According to ML-PBEsol+U, RuCuLa2S6 (C2/m, No. 12) has an electronic polarisability of 41.6 Å³ per formula unit.

At the ML-DFT-r2SCAN level, Ag2Mg3Ca3 (P-62m, No. 189) shows an interband ε2 (0.75 eV) of 48.5.